Estimated by a model fitted to DFT

Crystal; Space group; Case; Functional; Remark; Result
silicon; -; nearest-neighbor pair of an extra, interstitial silicon atom and a Ni_i interstitial; ML-estimated HSE06; shallow levels aren't counted; ε(0/-1) referenced to the valence band edge 1.04 eV
wurtzite AlN; P63mc; C_i-K_i complex; ML-HSE06; shallow levels aren't counted; position of the +1/0 level above the VBM 2.96 eV
Hf0.5Zr0.5O2 in hafnia's polar orthorhombic form, with Hf and Zr in alternate (001) planes; -; oxygen vacancy beside substitutional beryllium on the hafnium sublattice; estimated HSE06; shallow levels aren't counted; energy of the +2/0 transition above the valence band top 1.17 eV
cubic ZnTe; -; substitutional Sc on the Zn site directly beside one Be atom in an interstitial position; ML-predicted HSE06; shallow levels aren't counted; position of the +3/+1 level above the VBM 0.92 eV
sinoite (Si2N2O); -; Ge on Si's site next to Sc on Si's site; surrogate HSE06; shallow levels aren't counted; -1/-3 charge-state transition energy above the VBM 5.75 eV
3C-SiC; F-43m; nearest-neighbor pair of S at a C site and Cl replacing a C atom; ML-HSE06; shallow levels aren't counted; transition level above valence band (+4/+3) 0.72 eV
θ-Al2O3; -; Mn_Al-Cl_i complex; ML-predicted HSE06; shallow levels aren't counted; transition level above valence band (0/-1) 3.51 eV
ferroelectric orthorhombic HfO2; -; interstitial Cu atom as a nearest neighbour of the N_O substitutional defect; estimated HSE06; shallow levels aren't counted; +2/+1 ionization level above the VBM 1.48 eV
wurtzite BeO; -; first-neighbour pair formed by the In_Be substitutional defect and one N atom in place of a host O atom; ML-predicted HSE06; shallow levels aren't counted; 0/-2 charge-state transition energy above the VBM 8.32 eV
wurtzite ZnO; -; Br on O's site next to Sn on Zn's site; estimated HSE06; shallow levels aren't counted; transition level above valence band (+3/+2) 1.98 eV
diamond; -; Mn_C-V_C pair; ML-estimated HSE06; shallow levels aren't counted; thermodynamic charge transition level (0/-1) from the valence band 2.38 eV
bulk 2H-MoS2; -; Hf_Mo-Si_S complex; ML-HSE06; shallow levels aren't counted; thermodynamic charge transition level (0/-1) from the valence band 0.4 eV
monoclinic ZrO2; -; interstitial Cl beside Nb replacing a Zr atom; ML-estimated HSE06; shallow levels aren't counted; ε(+3/+2) referenced to the valence band edge 0.32 eV
rhombohedral LaAlO3; -; Ge_La-P_La complex; estimated HSE06; shallow levels aren't counted; ε(+1/-1) above the valence band maximum 3.4 eV
zinc-blende GaSb; -; Ta on Ga's site next to interstitial H; surrogate HSE06; shallow levels aren't counted; location of ε(+1/-1) above the valence band edge 0.51 eV
crystalline InGaZnO4, with Ga and Zn ordered in rows; -; iron interstitial beside nitrogen on the oxygen site; ML-HSE06; shallow levels aren't counted; (+2/+1) level measured from the valence band maximum 1.54 eV